* PdGe on InP(001): ML-r2SCAN with HSE06 band edges (remark: this method failed a lab check) barrier height Φ_Bn 0.4 eV
* SrLa2PtO5 (space group P4/mbm), Pt on the La site: ML-r2SCAN with HSE06 band edges (remark: further charges may be stable) (-1/0) defect level above the top of the valence band 0.9 eV
* Al0.9375Ga0.0625As0.1875Sb0.8125/GaSb heterostructure on a (001) GaAs0.375Sb0.625 substrate: ML-HSE06+SOC (remark: this method failed a lab check) VBO (Al0.9375Ga0.0625As0.1875Sb0.8125 − GaSb) -0.6 eV
* a-Ge0.12As0.3Sb0.22Se0.36: ML-r2SCAN+D3 (remark: a learned potential made the glass) estimated bandgap without tail states 1.3 eV
* CaCuAs (space group P6_3/mmc), Ge at the As position, in the growth environment that most promotes this defect: ML-r2SCAN with HSE06 band edges (remark: further charges may be stable) formation energy with the Fermi level at midgap -0.3 eV
* Zn2InPTe2 (space group R3m), temperature: 300: ML-r2SCAN+rVV10 directionally averaged lattice thermal conductivity κ_l at 300 K for a monoisotopic composition (Peierls–Boltzmann equation, r2SCAN) 13 W/mK
* amorphous silicon zirconium oxynitride (Zr/(Si+Zr) = 0.02, N/(N+O) = 0.05): ML-r2SCAN+rVV10 (remark: a learned potential made the glass) dens. 2.3 g/cm³
* Er3Pt2Si3(100) surface (space group Cmcm): ML-r²SCAN E_vac − E_F 4.0 eV
* HfZrFeGe2 (space group C2/m), neutral Zr monovacancy, Zr-rich limit: ML-r²SCAN formation energy E_f 3.1 eV
* a-Ni-N (20 at.% N, balance Ni): ML-r²SCAN (remark: a learned potential made the glass) energy of formation ΔE_f 0.2 eV per atom
* a-La0.5Si0.43Sc0.07O1.72: ML-r²SCAN (remark: a learned potential made the glass) estimated gap with tail states 4.5 eV
* Fr6Sr3Pa2Se11 (space group P-1): ML-r2SCAN and r2SCAN+rVV10 high-frequency dielectric constant ε_∞ 4.6
* a-Ge0.58Y0.42O1.79: ML-r²SCAN (remark: a learned potential made the glass) estimated gap with tail states 3.9 eV
* a-Zn0.67Bi0.33O1.16: ML-r2SCAN+rVV10 (remark: a learned potential made the glass) dens. 7.0 g/cm³
* amorphous In36Zn28La25Hf11 oxide: ML-r2SCAN+rVV10 (remark: a learned potential made the glass) energy of formation ΔE_f -2.5 eV per atom
* ZrO2 with a Tl3Pt overlayer: ML-r²SCAN (remark: a learned potential made the glass) ideal work of separation with unrelaxed surfaces 0.3 J/m²